Machine-learning estimates, not calculations

Calculations on Pmmn TaNi3(001) on Fd-3m SrPd2(111) with ML-predicted r²SCAN+rVV10 yield a work of separation (WoS) of 2.47 J m⁻².

With ML-predicted r²SCAN+rVV10, we obtain for a film of GaSe (0001) [P-6m2] on InGaN2 (110) [Pmc2_1] [wurtzite (10-10)] a work of separation (WoS) of 0.44 J m⁻².

With ML-predicted r²SCAN+rVV10, we obtain for P-42m AgIn5Se8(001) on Cmc21 BaZnF4(110) a work of separation (WoS) of 0.31 J m⁻².

With ML-predicted r²SCAN+rVV10, we obtain for a film of NaMgAs (101) [P4/nmm] on Sr2ZnN2 (001) [I4/mmm] a work of separation (WoS) of 1.11 J m⁻².

Calculations on Ta (110) on top of Al-terminated AlB2 (0001) (aluminium diboride type) with ML-predicted r²SCAN+rVV10 (remark: this method has passed no lab check, and failed one on pairs that react) yield an interfacial cleavage energy of 4.55 J m⁻².

Calculations on P63/mmc NiSb(10-10) on P-3m1 CaMg2As2(0001) with ML-predicted r²SCAN+rVV10 (remark: this method failed a lab check: work of separation) yield a work of separation (WoS) of 0.85 J m⁻².

With ML-predicted r²SCAN+rVV10, we obtain for a film of ZnCN2 (110) [I-42d] on V2O5 (001) [P2_1/m] a work of separation (WoS) of 0.4 J m⁻².

With ML-predicted r²SCAN+rVV10, we obtain for a film of Nb2AlC (10-10) [P6_3/mmc] on TiW (100) [Fd-3m] [bcc (100)] a work of separation (WoS) of 2.71 J m⁻².

With ML-predicted r²SCAN+rVV10, we obtain for a film of Pb2OClF (010) [Cmme] on CaS (100) [Fm-3m] a work of separation (WoS) of 0.44 J m⁻².

With ML-predicted r²SCAN+rVV10, we obtain for a film of K2SO4 (001) [Pnma] on CaS (100) [Fm-3m] a work of separation (WoS) of 0.33 J m⁻².

Calculations on a film of Pt3Si (10-1) [C2/m] on CuInS2 (110) [I-42d] with ML-predicted r²SCAN+rVV10 (remark: this method failed a lab check: work of separation) yield a work of separation (WoS) of 1.59 J m⁻².

With ML-predicted r²SCAN+rVV10, we obtain for P4/mmm K2PdCl4(001) on Cmmm CdUO4(010) a work of separation (WoS) of 0.18 J m⁻².

Calculations on a film of Tm (0001) [P6_3/mmc] on RuAl (110) [Pm-3m] with ML-predicted r²SCAN+rVV10 yield a work of separation (WoS) of 3.94 J m⁻².

Calculations on P21/c Ba3As14(010) on Pmc21 ScAlN2(110) [wurtzite (10-10)] with ML-predicted r²SCAN+rVV10 yield a work of separation (WoS) of 0.94 J m⁻².

With ML-predicted r²SCAN+rVV10, we obtain for a film of Cr3C (011) [Pnma] on HfZrO4 (001) [P2_1] [ferroelectric hafnia (100)] (remark: this method failed a lab check: work of separation) a work of separation (WoS) of 2.76 J m⁻².

With ML-predicted r²SCAN+rVV10, we obtain for a film of Co2MnGa (100) [Fm-3m] on Co2AlSi2 (01-11) [P-3m1] a work of separation (WoS) of 4.06 J m⁻².

With ML-predicted r²SCAN+rVV10, we obtain for a film of Hf3Al3C5 (0001) [P6_3/mmc] on MgAl2O4 (111) [Fd-3m] (remark: this method failed a lab check: work of separation) a work of separation (WoS) of 2.55 J m⁻².

With ML-predicted r²SCAN+rVV10, we obtain for a film of SrMg (111) [Pm-3m] on SrZnO2 (001) [Pnma] (remark: this method failed a lab check: work of separation) a work of separation (WoS) of 1.48 J m⁻².

With ML-predicted r²SCAN+rVV10, we obtain for a film of YSi2 (001) [I4_1/amd] on Cu2ZnGeTe4 (001) [I-4] (remark: this method failed a lab check: work of separation) a work of separation (WoS) of 1.05 J m⁻².

Calculations on a film of Cu (100) [Fm-3m] on ZrB2 (10-11) [P6/mmm] with ML-predicted r²SCAN+rVV10 yield a work of separation (WoS) of 3.26 J m⁻².

Calculations on a film of HfTe5 (010) [Cmcm] on Os (0001) [P6_3/mmc] with ML-predicted r²SCAN+rVV10 yield a work of separation (WoS) of 1.34 J m⁻².

Calculations on I4/mcm V5Si3(110) on P63/mmc Nb2GaC(10-10) with ML-predicted r²SCAN+rVV10 yield a work of separation (WoS) of 2.93 J m⁻².

Calculations on Ta(110) on WO3(−101) (monoclinic tungsten trioxide structure) with ML-predicted r²SCAN+rVV10 (remark: this method failed a lab check: a work of adhesion's change between two substrates) yield an interfacial cleavage energy of 1.9 J m⁻².

With ML-predicted r²SCAN+rVV10, we obtain for Pm-3m NbRh3(110) on P31c Si3N4(10-10) (remark: this method failed a lab check: work of separation) a work of separation (WoS) of 3.7 J m⁻².